Estimates, from a fitted model

Columns: ML-estimated C44 [gigapascals]; ML-estimated bulk modulus [gigapascals]; ML-estimated Debye temperature [K]; ML-estimated thermal conductivity κ [W/(m K)]; ML-estimated Young's modulus [GPa]
Cd12N5, 26.9 81 230 7.0 79
Mg3O12Rh2Si3, 84 165 650 4.61 212
Cu2RuSi, 102 185 400 35.9 217
Nb8.01Ni4.99, 74 213 370 14.2 218
MnN2, 34.6 104 490 15.5 143
VMnCl4, 9.2 24.4 220 2.00 32.5
gold(I) fluoride, 6.0 28.6 110 2.04 17.6
Zn0.74Fe0.18Mg0.048Ni0.032Al2O4, 143 212 750 7.4 265
AlCo2Sn, 98 164 410 35.8 194
Ce2NY2Yb, 27.3 53 200 1.35 70
GePd3, 69 176 300 3.82 157
CuMoNb, 66 203 370 35.2 224
La3F4, 28.2 65 280 10.3 77
Br4OW, 8.7 15.8 130 1.00 23.9
Ru0.4W0.6O3 (P4/nmm), 36.1 80 330 5.3 133
trigonal Cr2Cs3NaO8 (P-3m1), 12.7 28.2 230 1.30 35.9
tetragonal SrCl0.9H0.1F (P4/nmm), 28.4 54 310 1.67 65
IrLu4Pt, 33.7 97 190 3.71 90
Ge5Zn8, 34.0 69 310 18.5 91
CsZnF3, 22.3 43.3 270 2.01 58
hexagonal OSb (P-6m2), 23.7 42.7 250 6.7 62
Fe0.99Mn0.01O2Na2, 30.5 56 390 3.25 67
CaZrPt5, 88 182 280 27.1 213
I2KRb, 3.19 11.4 110 1.54 13.7